# Predictions of a model fitted to DFT for materials that may not exist (not simulated directly)

1. BiGa$_2$Rh$_6$Mg$_3$ (I4/mmm): ML-DFT-r2SCAN room-temperature resistivity 7.6 μΩ-cm
2. NaTaO$_3$/SrTiO$_3$ interface grown on Sr$_{0.5}$Ca$_{0.5}$TiO$_3$(001): an ML model of a dielectric-dependent hybrid + spin-orbit coupling (remark: this method failed a lab check) conduction band step from NaTaO$_3$ to SrTiO$_3$ -0.35 eV
3. I41/amd Sn(110) on Fd-3m C(100): ML-r²SCAN+rVV10 (remark: this method failed a lab check) work of separation per unit area 2.90 J/m2
4. Ni$_4$Mg$_3$O$_8$ (R-3m), germanium substitutional on oxygen: ML-DD-RSH-CAM (remark: further charges may be stable) (-/0) charge transition level above the VBM 2.46 eV